Values estimated by a neural network for real and hypothetical materials (not calculations)

Compound & Method & Remark & Unrelaxed work of separation [J/m²] \\
\hline
a-Al₂O₃ with a Ni₃Cr overlayer & ML-r2SCAN & a learned potential made the glass & 1.63 \\
a-ZrO₂ with a Pd₃Au overlayer & ML-r2SCAN & a learned potential made the glass & 1.08 \\
a-ZrO₂ with a FeSi₃ overlayer & ML-r2SCAN & a learned potential made the glass & 1.61 \\
a-ZrO₂ with a Cr₃Al overlayer & ML-r2SCAN & a learned potential made the glass & 2.52 \\
a-HfSiO₄ with a crystalline Hf₃NbC₄ overlayer, with 2 interfacial O atoms per nm² & ML-r2SCAN & a learned potential made the glass & 2.26 \\
a-HfO₂ with a largely disordered Be₃La overlayer & ML-r2SCAN & a learned potential made the glass & 3.25 \\
crystalline NbTaN2 on amorphous ZrO2 & ML-r2SCAN & a learned potential made the glass & 2.14 \\
a-Al₂O₃ with a crystalline HfMoC₂ overlayer, with 7 interfacial O atoms per nm² & ML-r2SCAN & a learned potential made the glass & 2.08 \\
a-Al₂O₃ with a RhMg overlayer, with 4.5 interfacial O atoms per nm² & ML-r2SCAN & a learned potential made the glass & 3.16 \\
a-ZrO₂ with a largely disordered LaY overlayer & ML-r2SCAN & a learned potential made the glass & 4.69 \\
a-ZrO₂ with a Ba₃Ir overlayer, with 4.5 interfacial O atoms per nm² & ML-r2SCAN & a learned potential made the glass & 2.84 \\
ScY on amorphous HfO2 with 2 O/nm² between them & ML-r2SCAN & a learned potential made the glass & 4.24 \\
a-SiO₂ with an AuSr overlayer & ML-r2SCAN & a learned potential made the glass & 1.84 \\
LuLa on amorphous SiO2 & ML-r2SCAN & a learned potential made the glass & 3.24 \\
Zr3Ni on amorphous SiO2 & ML-r2SCAN & a learned potential made the glass & 2.88 \\
a-Al₂O₃ with a Fe₃Hf overlayer & ML-r2SCAN & a learned potential made the glass & 2.92 \\
ReAl on amorphous Al2O3 & ML-r2SCAN & a learned potential made the glass & 1.87 \\
a-HfO₂ with an InNi overlayer & ML-r2SCAN & a learned potential made the glass & 0.51 \\
a-ZrO₂ with an Ir₃Ta overlayer, with 4.5 interfacial O atoms per nm² & ML-r2SCAN & a learned potential made the glass & 3.54 \\
TiTa on amorphous Al2O3 & ML-r2SCAN & a learned potential made the glass & 3.68 \\
PbTi on amorphous Al2O3 with 2 O/nm² between them & ML-r2SCAN & a learned potential made the glass & 1.41 \\
a-ZrO₂ with an Au₃Be overlayer & ML-r2SCAN & a learned potential made the glass & 1.81 \\
a-ZrO₂ with a crystalline NiPt overlayer & ML-r2SCAN & a learned potential made the glass & 1.45 \\
a-HfO₂ with a largely disordered Tl₃Hf overlayer & ML-r2SCAN & a learned potential made the glass & 1.60 \\
a-Al₂O₃ with an IrSc overlayer & ML-r2SCAN & a learned potential made the glass & 3.18 \\
a-Al₂O₃ with a crystalline HfC overlayer & ML-r2SCAN & a learned potential made the glass & 1.47 \\
a-HfO₂ with a crystalline Al₃Ir overlayer, with 2 interfacial O atoms per nm² & ML-r2SCAN & a learned potential made the glass & 3.10 \\
Mo3Ti on amorphous Al2O3 with 7 O/nm² between them & ML-r2SCAN & a learned potential made the glass & 2.14 \\
a-ZrO₂ with a CrSr overlayer & ML-r2SCAN & a learned potential made the glass & 2.98 \\
crystalline PtZn on amorphous Al2O3 & ML-r2SCAN & a learned potential made the glass & 1.27 \\
a-HfSiO₄ with a crystalline Ta₃Ni overlayer, with 7 interfacial O atoms per nm² & ML-r2SCAN & a learned potential made the glass & 1.60 \\
a-Al₂O₃ with a crystalline MoW overlayer, with 2 interfacial O atoms per nm² & ML-r2SCAN & a learned potential made the glass & 1.96 \\